# Estimates from a network trained on simulations for known or invented materials (not simulated directly)

Q: What does ML-DFT (r2SCAN) give for Ca3Rh2Ge3O12 in Ia-3d?
A: The highest phonon frequency is 807 cm-1.

Task: estimate the ML-DFT (r2SCAN) result for RbMnN2 in Pmmn, no. 59.
Answer: highest phonon frequency 1008 cm-1

Q: What does ML-DFT (r2SCAN) give for InAlWO6 in P-31c, no. 163?
A: The highest phonon frequency is 844 cm-1.

Task: estimate the ML-DFT (r2SCAN) result for Ti7Ni6 in R-3m, no. 166.
Answer: highest phonon frequency 324 cm-1

Q: What does ML-r²SCAN+U give for NiGaInO4 in Imma?
A: The highest phonon frequency is 683 cm-1.

Q: What does ML-r²SCAN+rVV10 give for Sr2Ag4Ge2Te3Se3S2 in P-1, no. 2?
A: The highest phonon frequency is 396 cm-1.

Task: estimate the ML-DFT (r2SCAN) result for CaSb2O6 in P63/mcm, no. 193.
Answer: highest phonon frequency 717 cm-1

Q: What does ML-DFT (r2SCAN) give for Y2SiO4S in Pbcm, no. 57?
A: The highest phonon frequency is 1018 cm-1.

Q: What does ML-DFT (r2SCAN) give for RbIr2S3 in R-3m, no. 166?
A: The highest phonon frequency is 390 cm-1.

Task: estimate the ML-DFT (r2SCAN) result for Cs7Li21Fe4S19 in C2/m, no. 12.
Answer: highest phonon frequency 471 cm-1

Q: What does ML-DFT (r2SCAN) give for BaGa2 in P6/mmm, no. 191?
A: The highest phonon frequency is 205 cm-1.

Q: What does ML-DFT (r2SCAN) give for Nb2Fe2AsSb in I-42d, no. 122?
A: The highest phonon frequency is 347 cm-1.

Task: estimate the ML-DFT (r2SCAN) result for Co3Ir in P63/mmc, no. 194.
Answer: highest phonon frequency 293 cm-1

Task: estimate the ML-DFT (r2SCAN) result for LiLaS2 in R-3m, no. 166.
Answer: highest phonon frequency 347 cm-1

Task: estimate the ML-r²SCAN+U result for Ga4Al2O9 in P-3c1, no. 165.
Answer: highest phonon frequency 803 cm-1

Task: estimate the ML-DFT (r2SCAN) result for Hf4GeC3 in P63/mmc, no. 194.
Answer: highest phonon frequency 668 cm-1

Q: What does ML-DFT (r2SCAN) give for Nd3NpS7 in C2221, no. 20?
A: The highest phonon frequency is 356 cm-1.

Task: estimate the ML-DFT (r2SCAN) result for BaSr2Ge3O9 in P-1, no. 2.
Answer: highest phonon frequency 873 cm-1

Task: estimate the ML-r²SCAN+U result for Bi2InCrO6 in R3.
Answer: highest phonon frequency 642 cm-1

Task: estimate the ML-DFT (r2SCAN) result for KNa3Hg4S2O12 in C2/c, no. 15.
Answer: highest phonon frequency 1144 cm-1

Q: What does ML-r²SCAN+U give for LiMnF3 in Pnma, no. 62?
A: The highest phonon frequency is 547 cm-1.

Q: What does ML-DFT (r2SCAN) give for AgVF6 in R-3, no. 148?
A: The highest phonon frequency is 741 cm-1.

Task: estimate the ML-r²SCAN+U result for Ca2Al2V9O17 in C2/c.
Answer: highest phonon frequency 763 cm-1

Task: estimate the ML-DFT (r2SCAN) result for ScGa7P8 in F-43m, no. 216.
Answer: highest phonon frequency 406 cm-1